ML-r²SCAN gives Rh15Sn4Te (P4/mmm) a real relative permittivity (n² − k²) at 633 nm of -8.6.